compound & symmetry & functional & birefringence at 589 nm \\
\hline
K2Li8U11W2O44 & P-1, triclinic & ML-r²SCAN shifted to the HSE06 gap & 0.046 \\
K2LiCuH4 & Fddd, orthorhombic & ML-r²SCAN shifted to the HSE06 gap & 0.086 \\
SnMo2O8 & C2/c, monoclinic & ML-r²SCAN shifted to the HSE06 gap & 0.141 \\
Rb8Mg8Se7SF8 & P1, triclinic & ML-r²SCAN shifted to the HSE06 gap & 0.044 \\
PrAl3(BO3)4 & C2/c, monoclinic & ML-r²SCAN shifted to the HSE06 gap & 0.064 \\
WSbOF9 & P4/n, tetragonal & ML-r²SCAN+rVV10 shifted to the HSE06 gap & 0.053 \\
Li8PtO6 & R-3, rhombohedral & ML-r²SCAN shifted to the HSE06 gap & 0.040 \\
Ba6Cu3N5 & P42mc & ML-r²SCAN shifted to the HSE06 gap & 0.210 \\
ZnIn2Se4 & P1, triclinic & ML-r²SCAN shifted to the HSE06 gap with spin–orbit coupling & 0.082 \\
TlSbO2 & R-3m, rhombohedral & ML-r²SCAN+rVV10 shifted to the HSE06 gap & 0.28 \\
SrCuScTe3 & Cmcm, orthorhombic & ML-r²SCAN+rVV10 shifted to the HSE06 gap & 0.34 \\
C9H15N3O6S & P-1, triclinic & ML-r²SCAN+rVV10 shifted to the HSE06 gap & 0.46 \\
H23C19SeClO7 & P21, monoclinic & ML-r²SCAN+rVV10 shifted to the HSE06 gap & 0.144 \\
C6H5BF2O2 & P21/c, monoclinic & ML-r²SCAN+rVV10 shifted to the HSE06 gap & 0.40 \\
V2Cr3Fe3O14 & Cmcm, orthorhombic & ML-r²SCAN shifted to the HSE06 gap & 0.118 \\
YLuO3 & C2/m & ML-r²SCAN+U shifted to the HSE06 gap & 0.035 \\
Sr5HfMg5ZrN10 & Cm, monoclinic & ML-r²SCAN shifted to the HSE06 gap & 0.135 \\
C9F18BrO & P21, monoclinic & ML-r²SCAN+rVV10 shifted to the HSE06 gap & 0.103 \\
Ca2HfSe4 & Pbam, orthorhombic & ML-r²SCAN+rVV10 shifted to the HSE06 gap & 0.221 \\
MgHgZn2O4 & I-42m, tetragonal & ML-r²SCAN shifted to the HSE06 gap & 0.049 \\
Cs2RbTlRu2F12 & C2, monoclinic & ML-r²SCAN shifted to the HSE06 gap & 0.028 \\
Na3SrTcN3 & R-3, rhombohedral & ML-r²SCAN shifted to the HSE06 gap & 0.60 \\
YbYCl6 & C2, monoclinic & ML-r²SCAN+rVV10 shifted to the HSE06 gap & 0.043 \\
AgScTeSe & Cc, monoclinic & ML-r²SCAN+rVV10 shifted to the HSE06 gap & 0.29 \\